Machine-learning estimates, not calculations

| formula | space group | case | functional | remark | result |
|---|---|---|---|---|---|
| 4H-SiC | P63mc | K atom occupying a C site paired with Si on the C site | ML-estimated HSE06 | shallow levels aren't counted | +2/+1 thermodynamic level (from VBM) 0.93 eV |
| hexagonal La2O3 | - | first-neighbour pair formed by one Sb atom in place of a host La atom and an interstitial Be atom | ML-estimated HSE06 | shallow levels aren't counted | +4/+2 level relative to the VBM 2.63 eV |
| monoclinic HfO2 | P21/c | Ni occupying one Hf site with the P-on-O substitution as its nearest neighbour | ML-HSE06 | - | neutral binding energy 4.53 eV |
| diamond cubic Si | Fd-3m | substitutional N on the Si sublattice paired with a Na_i interstitial | surrogate HSE06 | - | equilibrium binding energy at mid-gap 0.8 eV |